formula	symmetry	method	D(EF) [per eV per atom]
Mg2IrGe	P6_3/mmc, hexagonal	ML-r2SCAN	0.235
NiGe2Si2	Cmcm, orthorhombic	ML-r2SCAN	0.249
NbMoRu	P4/nmm, tetragonal	ML-r2SCAN	0.633
HfBe2	P6/mmm, hexagonal	ML-r2SCAN	0.507
FeMn4F12	Immm, orthorhombic	ML-r2SCAN+U	0.135
LaErAg2Sn4Pt2	P2_1/m, monoclinic	ML-r2SCAN	0.337
InPd3W2	P-3m1, trigonal	ML-r2SCAN	0.669
TaReNiB2	Imm2, orthorhombic	ML-r2SCAN	0.308
ScV2Pt9	P4/mmm, tetragonal	ML-r2SCAN	0.670
Sc9Al2BRh3	P6_3/mmc, hexagonal	ML-r2SCAN	0.694
Ir3PtO10	P42/mmc	ML-r2SCAN	0.438
Ba8ZnAs2	C2/m, monoclinic	ML-r2SCAN	0.552